Provenance: each value below was estimated by a machine-learned model emulating the named method, and none was calculated or measured. Some random noise has been added.

For interstitial Sc and Fe substituting for In on neighbouring sites in InGaAs2 (P-4m2), the binding energy (separated minus paired, all defects neutral) expected from ML-estimated HSE06 is 1.42 eV.
Our ML-estimated HSE06 estimate of the interstitial trapping energy (energy before capture minus energy after, neutral charge states throughout) for silicon containing an extra H atom between lattice sites attached to the SnV complex is about 2.3 eV.
Applied to the Cl_i defect at the Si(110) face beneath a layer of Pt2Si (remark: an idealized interface), ML-estimated r2SCAN gives the bulk-to-interface segregation energy as about -2.6 eV.
For the first-neighbour pair formed by the N_i defect and substitutional Ni on the Si site in silicon, the binding energy (separated minus paired, all defects neutral) at the ML-estimated HSE06 level of theory is 1.3 eV.
For Rh(111) on LaAlO3(10-10) (rhombohedral perovskite structure) with a sheet density of 7.9e14 Cl atoms per cm² between them (remark: this method failed a lab check: a work of adhesion's change between two substrates), ML-estimated r2SCAN+rVV10 gives the work of separation (relaxed separated slabs minus the joined interface, per unit area, with the impurity on its preferred side) as about 0.5 J/m2.
Within the ML-estimated HSE06 approximation, the pairing energy (isolated neutral defects minus neutral pair, positive if bound) for the first-neighbour pair formed by the Hf-on-Si substitution and Re on a host lattice site in Si takes the value 1.9 eV.
When rutile TiO2 with Te occupying one O site sitting right next to Sb substituting for Ti (remark: all defects neutral) is treated with ML-estimated HSE06, the pair binding energy is about 0.21 eV.
